| Formula | Symmetry | Theory | Elastic constant (C66) [GPa] |
|---|---|---|---|
| Ni2RhSb | P21/c, no. 14 | ML-r2SCAN | 72.4 |